monoclinic CdAu2ThS4 (C2/c, no. 15) | ML-hybrid DFT (HSE06) | enthalpy of formation: -1.01 eV per atom
amorphous As68Mg32 oxide | ML-r2SCAN+rVV10 (remark: a learned potential made the glass) | mass density: 4.03 g/cm3
triclinic Hf3Al2SiMo3 (P1, no. 1) | ML-DFT (r2SCAN) | predicted bandgap energy: 0.00 eV
Fm-3m ThN(110) on Cm AlGa3N4(010) [wurtzite (11-20)] | ML-r2SCAN+rVV10 (remark: this method failed a lab check) | work of separation: 2.20 J m⁻²